ML estimates for real and hypothetical materials (not calculations):

(101) Hf2Rh3Pt3 surface (space group Pmmm, #47) by an ML model of the study of adsorption in HSE06 (starting from r2SCAN's structures) -> HSE06-calculated nitrogen adsorption energy ΔE_N -0.52 eV
Hf4CN3 (space group Pmmm), (001) surface by an ML model of the study of adsorption in HSE06 (starting from r2SCAN's structures) -> HSE06-calculated hydrogen adsorption energy ΔE_H -0.43 eV
RuSi (space group Pm-3m), (100) surface by an ML model of the study of adsorption in HSE06+D4 (starting from r2SCAN's structures) -> ΔE_ads of C (HSE06-D4) 3.07 eV
(110) Mn2PN surface (space group I-43m, #217) by ML-RPBE -> DFT (RPBE) adsorption energy for H* -0.35 eV
BaMg2Hg9 (space group I41/amd), (114) surface by ML-RPBE -> DFT (RPBE) adsorption energy for N* 1.15 eV
Sc4Te4O (space group C2/m), (001) surface by an ML model of the study of adsorption in HSE06 (starting from r2SCAN+rVV10's structures) -> HSE06-calculated hydrogen adsorption energy ΔE_H 0.06 eV
(0001) Ti2AlC surface (space group P63/mmc, #194) by ML-RPBE -> DFT (RPBE) adsorption energy for H* -1.33 eV
(130) As2P9 surface (space group C2/c, #15) by an ML model of the study of adsorption in HSE06 (starting from r2SCAN's structures) -> HSE06-calculated oxygen adsorption energy ΔE_O 0.94 eV
Cr4S (space group P-421c), (102) surface by an ML model of the study of adsorption in HSE06 (starting from r2SCAN's structures) -> HSE06-calculated hydrogen adsorption energy ΔE_H -0.95 eV
(001) PdAuIn2 surface (space group Cmcm, #63) by an ML model of the study of adsorption in HSE06+D4 (starting from r2SCAN's structures) -> OH adsorption energy (HSE06+D4) 0.17 eV
(100) PdAsS surface (space group Pca21, #29) by an ML model of the study of adsorption in HSE06+D4 (starting from r2SCAN's structures) -> ΔE_ads of S (HSE06-D4) 0.36 eV
(100) ZrNi4Zn surface (space group F-43m, #216) by an ML model of the study of adsorption in HSE06+D4 (starting from r2SCAN's structures) -> ΔE_ads of O (HSE06-D4) -1.16 eV
(100) NbMo surface (space group Cmmm, #65) by an ML model of the study of adsorption in HSE06+D4 (starting from r2SCAN's structures) -> CO adsorption energy (HSE06+D4) -2.77 eV
(102) CdSnAs2 surface (space group I-42d, #122) by ML-RPBE -> DFT-RPBE CO adsorption energy -0.13 eV
(100) SrAg2Al3 surface (space group Cmcm, #63) by an ML model of the study of adsorption in HSE06+D4 (starting from r2SCAN's structures) -> ΔE_ads of H (HSE06-D4) -0.48 eV
(10-11) Zr5MnBe3B8Pb2 surface (space group P6/mmm, #191) by ML-RPBE -> DFT (RPBE) adsorption energy for O* -1.89 eV
Cu4AuZn4 (space group I4/mmm), (101) surface by ML-BEEF-vdW, on RPBE's structures -> S adsorption energy (BEEF-vdW) -1.10 eV
MnNiN2 (space group P4/mmm), (102) surface by ML-RPBE -> DFT (RPBE) adsorption energy for S* -0.36 eV
(001) LaYN2 surface (space group P4/nmm, #129) by ML-RPBE -> DFT-RPBE CO adsorption energy -1.11 eV
(01-12) V5Hf3Si2 surface (space group R-3m, #166) by an ML model of the study of adsorption in HSE06 (starting from r2SCAN's structures) -> E_ads of CH3 (HSE06) -0.49 eV
La2Mn3Zn9GeRh15 (space group Cm), (31-1) surface by ML-r²SCAN -> ΔE_ads(H2O) at the r²SCAN level -0.78 eV
(111) Ag4HgCdGe2S8 surface (space group P-4, #81) by an ML model of the study of adsorption in HSE06+D4 (starting from r2SCAN+rVV10's structures) -> ΔE_ads of S (HSE06-D4) 0.41 eV
(110) Lu3MgN surface (space group Pm-3m, #221) by ML-RPBE -> DFT-RPBE CO adsorption energy -2.58 eV
CaNiSn3 (space group I4/mmm), (112) surface by ML-RPBE -> DFT-RPBE CH3 adsorption energy 0.87 eV